Estimated by a model fitted to DFT

We ran ML-estimated r²SCAN+rVV10 on P63/mmc Tb(0001) on Fd-3m ZrW2(110) and found that its interface separation energy is 3.92 J/m^2.